Estimates, from a fitted model

Columns: ML-estimated energy gap [eV]; ML-estimated heat of formation [eV/atom]
Fe0.19Cu0.81Ru2O4: 0.50 -1.07
LiNd3(ClS2)2: 2.8 -2.35
Hf0.94Sn0.06Te2: 0.31 -0.90
TbAlS3: 2.9 -1.86
Ba1.26Sr0.74ZnWO6: 3.6 -2.72
NaY(SO3)2: 5.8 -2.24
Ba2AgGe3: 0.33 -0.60
Zn0.97Mg0.03Re2O8: 4.1 -1.64
Ba5Ti2Co3N9: 0.8 -0.93
Ba2MnGe2Se6O: 2.4 -1.34
Sn0.95Ge0.05S: 1.1 -0.51
Sn0.9Ge0.1Se (Pnma): 0.9 -0.43
ZnS0.4O0.6: 2.9 -1.48
Sb0.9Bi0.1SeI: 1.5 -0.28
NaCo0.2Sn1.8O4: 3.0 -1.93
Eu2MnGe2Se6O: 2.0 -1.30